Surrogate-model predictions

Within estimated r2SCAN+rVV10, SrAgP(101̄4) [P6₃/mmc]/AlSb(100) [F4̄3m] is found to have a work of interfacial separation of 1.3 J m-2.
Within estimated r2SCAN+rVV10, NiSb₂(010) [Pnnm]/ScGe(111) [Cmcm] is found to have a work of interfacial separation of 1.29 J m-2.
RbAu(110) [Pm3̄m]/ZrO₂(100) [P4₂/nmc] was studied in estimated r2SCAN+rVV10, where its work of interfacial separation equals 0.72 J m-2.
Nb(110) [Im3̄m]/K₂SO₄(001) [Pnma] was studied in estimated r2SCAN+rVV10 (remark: this method failed a lab check: work of separation), where its work of interfacial separation equals 0.48 J m-2.
Within estimated r2SCAN+rVV10, Cr₃C(011) [Pnma]/ZrMo₂(100) [Fd3̄m] is found to have a work of interfacial separation of 4.95 J m-2.
Within estimated r2SCAN+rVV10, MoTe₂(001) [P2₁/m]/InSiTe₃(0001) [P3̄1m] (remark: this method failed a lab check: work of separation) is found to have a work of interfacial separation of 0.31 J m-2.
Within estimated r2SCAN+rVV10, In(101) in contact with Ti-ended TiB₂(0001) (aluminium diboride structure) (remark: this method has passed no lab check, and failed one on pairs that react) is found to have a work of separation (WoS) of 3.38 J m-2.
Within estimated r2SCAN+rVV10, MgO(100) [Fm3̄m]/Ba₂ZnAs₂(010) [Ibam] is found to have a work of interfacial separation of 0.45 J m-2.
Within estimated r2SCAN+rVV10, TaB₂(101̄1) [P6/mmm]/Nb₂Se₃(101̄) [P2₁/m] is found to have a work of interfacial separation of 0.82 J m-2.
TmAu(100) [Pm3̄m]/W(110) [Im3̄m] was studied in estimated r2SCAN+rVV10, where its work of interfacial separation equals 3.51 J m-2.
Within estimated r2SCAN+rVV10, Pmmn Cu3Ge(001) on P63/mmc Ti2InN(0001) is found to have a work of interfacial separation of 4.04 J m-2.
Within estimated r2SCAN+rVV10, Y₅Ge₃(0001) [P6₃/mcm]/Zr(0001) [P6₃/mmc] is found to have a work of interfacial separation of 2.78 J m-2.
AgGaSe₂(101) [I4̄2d]/CuGaO₂(011̄2) [R3̄m] was studied in estimated r2SCAN+rVV10, where its work of interfacial separation equals 0.86 J m-2.
Mo₃Ge(100) [Pm3̄n]/Co₂FeAl(111) [Fm3̄m] was studied in estimated r2SCAN+rVV10, where its work of interfacial separation equals 4.69 J m-2.
BaCu₂O₂(100) [I4₁/amd]/Nb₂O₅(100) [C2/c] was studied in estimated r2SCAN+rVV10, where its work of interfacial separation equals 1.5 J m-2.
Ta₅B₆(010) [Cmmm]/HfO₂(010) [Pbca] was studied in estimated r2SCAN+rVV10 (remark: this method failed a lab check: work of separation), where its work of interfacial separation equals 2.28 J m-2.